ML estimates for known or invented materials

[ML-r2SCAN meta-GGA] CoSc2GeSi (C2/m, no. 12): bulk modulus K = 117 GPa
[ML-r2SCAN+rVV10] Al3GaAs4 (P-43m, no. 215), Al and Ga on each other's sites, charge: 0: formation energy of a pair of neighbouring anti-site defects = -0.05 eV
[ML-r2SCAN meta-GGA] V3FeC (Cmcm), (001) surface: electron work function = 4.21 eV
[ML-r2SCAN meta-GGA] ZrSi2O6 (P-31m, no. 162), point defect Vac_O^{0}, oxygen-rich environment: formation energy E_f = 6.73 eV